Estimates for ideal, clean interfaces

surrogate r²SCAN+rVV10 gives Pm-3n Mo3Si(100) on Pm-3m YZn(110) a work of separation of 3.18 J m-2. surrogate r²SCAN+rVV10 predicts that Nb3Ge(100) on top of NbAs(001) has a work of separation of 4.16 J m-2. surrogate r²SCAN+rVV10 gives hexagonal MoTe2(0001) on top of KHoS2(10-11) a work of separation of 0.22 J m-2. surrogate r²SCAN+rVV10 predicts that Ir(110) on top of CaHBr(001) (remark: this method failed a lab check: work of separation) has a work of separation of 0.56 J m-2. surrogate r²SCAN+rVV10 predicts that Ag(110) on top of Ru7B3(11-20) has a work of separation of 2.78 J m-2. surrogate r²SCAN+rVV10 predicts that Sc2Si2O7(010) on top of CsH(110) has a work of separation of 1.31 J m-2. surrogate r²SCAN+rVV10 predicts that hexagonal C(0001) on top of VN(100) has a work of separation of 0.43 J m-2. surrogate r²SCAN+rVV10 gives Li(110) on top of Ta5Si3(101) a work of separation of 2.17 J m-2.